Surrogate-model predictions

With estimated r2SCAN+rVV10, we obtain for tetragonal Ca$_4$Sb$_2$O (001) covered by cubic InSb (100) a work of separation of 0.7 J/m².